At the ML-LDA level, Sr₉Ca₃Zr₃Mo(121) in Pban, No. 50 shows a vacuum work function of 2.86 eV. According to ML-r2SCAN, MgIrPdGa(100) in F4̄3m, No. 216 has a vacuum work function of 4.06 eV. According to ML-r²SCAN+rVV10, Sr₄SbAsN(010) in Cmcm, No. 63 has a vacuum work function of 3.07 eV. At the ML-r²SCAN+rVV10 level, the (100) surface of CrSnSe4 in C2/m shows a vacuum work function of 6.04 eV. At the ML-r2SCAN level, Co₅Ru₆Rh(110) in Fm3̄m, No. 225 shows a vacuum work function of 4.64 eV. According to ML-r2SCAN, NiMnN₂(116) in I4̄2d, No. 122 has a vacuum work function of 4.97 eV. At the ML-r²SCAN+rVV10 level, ordered Ge₀.₅Si₀.₅Al(001) in P4/mmm, No. 123 shows a vacuum work function of 4.72 eV. According to ML-r2SCAN, Sn₅Co₂(130) in Ibam, No. 72 has a vacuum work function of 4.29 eV. According to ML-r²SCAN+rVV10, the (111) surface of Mg3Al2P10Rh10 in P2/m has a vacuum work function of 4.69 eV. According to ML-RPBE, CaAg₄In₄(100) in I4/m, No. 87 has a vacuum work function of 3.56 eV. According to ML-r2SCAN, ZrTe(041) in Cmcm, No. 63 has a vacuum work function of 3.70 eV. According to ML-r2SCAN, Y₂RuCd(100) in P4/mmm, No. 123 has a vacuum work function of 3.23 eV.